Surrogate-model predictions

{"formula": "tetragonal TaAs(103)/hexagonal NiSb(0001) junction", "xc": "ML-predicted r²SCAN+rVV10", "separation work [J m⁻²]": 2.85}
{"formula": "marcasite-type CuSe2(010)/cubic Nb3Ge(100) junction", "xc": "ML-predicted r²SCAN+rVV10", "separation work [J m⁻²]": 3.19}
{"formula": "cubic BaNbO3(111)/bcc Na(110) junction", "xc": "ML-predicted r²SCAN+rVV10", "separation work [J m⁻²]": 0.89}
{"formula": "Pbam Ca2SnO4(010) on P-3m1 Sm2O2S(0001)", "xc": "ML-predicted r²SCAN+rVV10", "separation work [J m⁻²]": 1.8}
{"formula": "hexagonal Ti(0001)/CsCl-type HoHg(100) junction", "xc": "ML-predicted r²SCAN+rVV10", "separation work [J m⁻²]": 3.17}
{"formula": "cubic NdSe(100)/hexagonal MoSe2(0001) junction", "xc": "ML-predicted r²SCAN+rVV10", "remark": "this method failed a lab check: work of separation", "separation work [J m⁻²]": 0.62}
{"formula": "trigonal TiTe2(0001)/cubic Pd3Sn(111) junction", "xc": "ML-predicted r²SCAN+rVV10", "separation work [J m⁻²]": 1.09}
{"formula": "tetragonal BaZrN2(001)/orthorhombic ScAlO3(100) junction", "xc": "ML-predicted r²SCAN+rVV10", "separation work [J m⁻²]": 0.99}
{"formula": "Pm-3m SrTl(100) on Fd-3m ZrW2(100)", "xc": "ML-predicted r²SCAN+rVV10", "separation work [J m⁻²]": 2.88}
{"formula": "tetragonal Ti5Te4(100)/TaN(11-20) [P-6m2] junction", "xc": "ML-predicted r²SCAN+rVV10", "separation work [J m⁻²]": 1.56}
{"formula": "P21/m HfTe3(001) on Cmcm Hf3AlN(021)", "xc": "ML-predicted r²SCAN+rVV10", "separation work [J m⁻²]": 1.8}
{"formula": "fcc Pd(100)/monoclinic Ta2Te3(20-1) junction", "xc": "ML-predicted r²SCAN+rVV10", "separation work [J m⁻²]": 1.67}
{"formula": "trigonal ZrTe2(0001)/rhombohedral RbErO2(10-14) junction", "xc": "ML-predicted r²SCAN+rVV10", "remark": "this method failed a lab check: work of separation", "separation work [J m⁻²]": 0.4}
{"formula": "Pnma NdBO3(100) on Fm-3m SrO(100)", "xc": "ML-predicted r²SCAN+rVV10", "separation work [J m⁻²]": 0.81}
{"formula": "Ce(111)/WSi-terminated W5Si3-type W5Si3(110)", "xc": "ML-predicted r²SCAN+rVV10", "remark": "this method has passed no lab check, and failed one on pairs that react", "ideal work of separation (W_sep) [J m⁻²]": 3.5}
{"formula": "P6/mmm YSi2(10-11) on C2/c Nb2O5(100)", "xc": "ML-predicted r²SCAN+rVV10", "remark": "this method failed a lab check: work of separation", "separation work [J m⁻²]": 0.98}
{"formula": "cubic VN(100)/tetragonal Sn(101) junction", "xc": "ML-predicted r²SCAN+rVV10", "separation work [J m⁻²]": 0.91}
{"formula": "orthorhombic Pd3S(001)/cubic LaZn(110) junction", "xc": "ML-predicted r²SCAN+rVV10", "separation work [J m⁻²]": 3.45}
{"formula": "tetragonal Mo5Ge3(101)/cubic TiIr3(111) junction", "xc": "ML-predicted r²SCAN+rVV10", "separation work [J m⁻²]": 4.63}
{"formula": "CuZn(110)/Ga2O3(010) (β-gallia type)", "xc": "ML-predicted r²SCAN+rVV10", "remark": "this method failed a lab check: a work of adhesion's change between two substrates", "ideal work of separation (W_sep) [J m⁻²]": 1.72}
{"formula": "F-43m BN(110) on Cc Cu2SiSe3(010)", "xc": "ML-predicted r²SCAN+rVV10", "separation work [J m⁻²]": 0.31}
{"formula": "fcc Ag(111)/hexagonal Ta5N6(0001) junction", "xc": "ML-predicted r²SCAN+rVV10", "separation work [J m⁻²]": 2.13}
{"formula": "tetragonal TiGa3(001)/tetragonal Dy2O2Te(103) junction", "xc": "ML-predicted r²SCAN+rVV10", "remark": "this method failed a lab check: work of separation", "separation work [J m⁻²]": 1.3}
{"formula": "monoclinic Pt6Si5(001)/trigonal SrMg2Sb2(0001) junction", "xc": "ML-predicted r²SCAN+rVV10", "remark": "this method failed a lab check: work of separation", "separation work [J m⁻²]": 1.66}
{"formula": "monoclinic Pt6Si5(001)/tetragonal Sn(100) junction", "xc": "ML-predicted r²SCAN+rVV10", "separation work [J m⁻²]": 1.98}
{"formula": "orthorhombic Cr3C2(100)/fluorite CaF2(110) junction", "xc": "ML-predicted r²SCAN+rVV10", "remark": "this method failed a lab check: work of separation", "separation work [J m⁻²]": 1.25}
{"formula": "tetragonal Ca3BN3(110)/cubic MgS(100) junction", "xc": "ML-predicted r²SCAN+rVV10", "separation work [J m⁻²]": 0.76}
{"formula": "Pnma Ir3Si4(100) on Cmc21 Bi2GeO5(100)", "xc": "ML-predicted r²SCAN+rVV10", "remark": "this method failed a lab check: work of separation", "separation work [J m⁻²]": 2.51}
{"formula": "rhombohedral Ni3S2(10-11)/fcc Al(110) junction", "xc": "ML-predicted r²SCAN+rVV10", "separation work [J m⁻²]": 1.91}
{"formula": "P-6m2 MoP(10-10) on I4/mmm Rb2HgO2(001)", "xc": "ML-predicted r²SCAN+rVV10", "remark": "this method failed a lab check: work of separation", "separation work [J m⁻²]": 0.44}
{"formula": "Cc Cu2SnS3(010) on P-4m2 AlGaAs2(100) [zincblende (110)]", "xc": "ML-predicted r²SCAN+rVV10", "separation work [J m⁻²]": 1.76}
{"formula": "rock-salt PaAs(100)/antifluorite Rh2P(110) junction", "xc": "ML-predicted r²SCAN+rVV10", "separation work [J m⁻²]": 2.71}